Approximate values: calculated results with some random noise added.

As for the C–H complex (C_{S}–H_{i}) in molybdenite (molybdenum disulfide) (P63/mmc), the binding energy (neutral defects, > 0 is attractive) with approximate HSE06 hybrid DFT comes out at about 3.06 eV.
In the approximate HSE06 hybrid DFT description of the O–Ti complex (O_{N}–Ti_{Al}) in aluminum nitride, the binding energy (neutral defects, > 0 is attractive) is 2.00 eV.
Using approximate HSE06 hybrid DFT, we find that the binding energy (neutral defects, > 0 is attractive) for the H–O complex (H_{i}–O_{i}) in ordered Hf0.5Zr0.5O2 (Pc, long-range-ordered alloy) is about 2.74 eV.
According to approximate HSE06 hybrid DFT, the binding energy (neutral defects, > 0 is attractive) for the Y–H complex (Y_{Hf}–H_{i}) in ferroelectric orthorhombic hafnium oxide equals about 5.1 eV.
For the In–vacancy complex (In_{Zn}–Va_{Se}) in zinc selenide, the binding energy (neutral defects, > 0 is attractive) expected from approximate HSE06 hybrid DFT is 1.28 eV.
When the B–P complex (B_{C}–P_{C}) in carbon (Fd-3m) is treated with approximate HSE06 hybrid DFT, the binding energy (neutral defects, > 0 is attractive) is about 5.7 eV.
For the binding energy (neutral defects, > 0 is attractive) of Mo on W's site next to O on Se's site in 2H-WSe2 (P63/mmc), approximate HSE06 hybrid DFT yields -0.20 eV.
For a system consisting of the Sc–vacancy complex (Sc_{Hf}–Va_{O}) in hafnium oxide (Pca21), the approximate HSE06 hybrid DFT binding energy (neutral defects, > 0 is attractive) is about 3.6 eV.
Turning to N on P's site next to S on P's site in zinc-blende InP (F-43m), the approximate HSE06 hybrid DFT binding energy (neutral defects, > 0 is attractive) amounts to about -0.19 eV.
Here the binding energy (neutral defects, > 0 is attractive) for S on Si's site next to interstitial N in diamond cubic Si (Fd-3m) is given by approximate HSE06 hybrid DFT as 1.73 eV.
Turning to the Ta–H complex (Ta_{W}–H_{i}) in 2H-tungsten disulfide (P63/mmc), the approximate HSE06 hybrid DFT binding energy (neutral defects, > 0 is attractive) amounts to 2.21 eV.
For the binding energy (neutral defects, > 0 is attractive) for the W–vacancy complex (W_{Hf}–Va_{O}) in ordered Hf0.5Zr0.5O2 (Pc, long-range-ordered alloy), the approximate HSE06 hybrid DFT value is 1.0 eV.
For the binding energy (neutral defects, > 0 is attractive) for the P–vacancy complex (P_{C}–Va_{Si}) in 4H-silicon carbide (P63mc) (remark: P_C–v_Si(0) can rearrange into a lower defect; P_C–v_Si can rearrange into a lower defect; v_Si can rearrange into a lower defect), the approximate HSE06 hybrid DFT value is 4.20 eV.
